Values estimated by a neural network for real and hypothetical materials

Calculations on AlGa3 [P4/nmm, No. 129] with ML-r2SCAN meta-GGA yield a bulk modulus B0 of 64 GPa.